Surrogate-model predictions

Calculations on the orthorhombic ScSi(001)/scheelite-type SrZnF₄(001) interface with ML-r2SCAN+rVV10 (remark: this method failed a lab check: work of separation) yield a work of separation of 1.42 J/m2.